Rough figures, taken from calculations and perturbed at random.

Evaluating the conduction band offset (top layer relative to the bottom layer) for the PdS2/PtTeS vdW heterojunction with approximate r2SCAN+rVV10 with HSE06 band edges gives about 1.2 eV.
Method: approximate PBE0; property: (3-/2-) triple acceptor level above the valence band; structure: P on Si's site next to a vacancy of Si in beta-Si3N4 (P63/m) (remark: the host may rearrange around P_Si–v_Si(-2); P_Si–v_Si can rearrange into a lower defect); value: 2.78 eV.
Entry for interstitial B (B(i)) diffusion in polar orthorhombic HfO2 (Pca21, no. 29, +3 charge state): approximate r2SCAN upper-bound migration energy Em parallel to the (0 1 0) plane = about 1.7 eV.
Estimated pairing energy for n-type limit, EF = Ec (positive means attraction) for a missing Si atom next to an O-on-N antisite defect in sinoite (Si2N2O) (remark: O_N–v_Si(-3) may not be converged; O_N–v_Si can rearrange into a lower defect; some electrons of O_N(-3) may be the host's own; v_Si(-4) may not be converged; v_Si can rearrange into a lower defect) (approximate HSE06): about 0.5 eV.
Entry for Ge substituting for Ga next to Be substituting for Ga in monoclinic Ga2O3: approximate HSE06 pairing energy for n-type limit, EF = Ec (positive means attraction) = about 0.6 eV.
With approximate HSE06, the pairing energy for neutral defects (positive means attraction) for Ga on Zn's site next to Na on Zn's site in wurtzite ZnO (P63mc) (remark: a level of Na_Zn may be missing) is 3.7 eV.
For reference, the approximate LDA (VASP, on a learned potential's structure, grain ang: 13, mesh ang: 32, relaxed ang: 9) mean segregation energy ΔE_seg per point defect for a Σ7(123) grain boundary in Ir with P at interstitial site 2 and C at interstitial site 3 is -1.6 eV.
The approximate HSE06 number for the (0/+) donor level above the valence band of La substituting for Hf next to Al substituting for Hf in m-HfO2 (remark: the host may rearrange around Al_Hf–La_Hf(+1); a lower state of Al_Hf–La_Hf(+1) may be missing; the host may rearrange around Al_Hf–La_Hf(0)) is 0.12 eV.
What does approximate r2SCAN give for the solute segregation energy ΔE_seg referenced to a bulk-like site in Si of Te in place of Ge or Si at the interface of Si0.5Ge0.5 on Si(110) (1.19×10¹⁴ per cm²) (remark: the alloy is an ordered stand-in)? about -0.05 eV.
With approximate r2SCAN, the pairing energy for Ge(Al)^{-} + Mg(Al)^{-} ⇌ (Ge(Al)–Mg(Al))^{2-} (positive means attraction) for Mg substituting for Al next to Ge substituting for Al in α-Al2O3 (R-3c, no. 167) is about -0.32 eV.
Approximate r2SCAN | Sc replacing Al or Ga at the interface of Al0.25Ga0.75N grown on GaN(0001) (sheet concentration of 2.85×10¹⁴ atoms/cm²) | energy on the Ga site in the fifth atomic layer of GaN relative to the main interface site | 0.1 eV
Within approximate r2SCAN+rVV10 with HSE06 band edges, the valence band offset (bottom layer relative to the top layer) for phosphorene on GeI2 (remark: this method failed a lab check: barrier for holes) comes to -1.17 eV.
Approximate HSE06 puts the pairing energy for neutral defects (positive means attraction) for an interstitial H atom next to As substituting for Si in zinc-blende SiGe (ordered alloy) (remark: As_Si–H_i(0) can rearrange into a lower defect; As_Si–H_i can rearrange into a lower defect) at about 1.22 eV.
System: C-vacancy-assisted migration of C-site B in 4H-SiC (P63mc, no. 186, +1 charge state); functional: approximate HSE06; highest TS energy among impurity hops: about 3.76 eV.
[approximate r2SCAN] The segregation energy E_seg from the GaAs interior for O replacing As or P at the interface of In0.5Ga0.5P grown on GaAs(001) (sheet concentration of 1.56×10¹⁴ atoms/cm²) is -0.68 eV.
The approximate r2SCAN value of the E_seg at the most stable site for Au with Pb in solid solution (650 K) is -0.8 eV.
For reference, the approximate HSE06 with spin–orbit coupling valence band offset (first layer relative to the second layer) for Zn0.75Cd0.25S0.625Te0.375/Cd0.5625Mg0.4375S on Cd0.5625Mg0.4375S(001) is 1.32 eV.
Using approximate r2SCAN+rVV10 with HSE06 band edges, we find that the conduction band offset (film relative to the substrate) for the β-PbF2 (111)/PuBr3-type DyCl3 (010) interface (remark: 4f levels left out) is 1.08 eV.
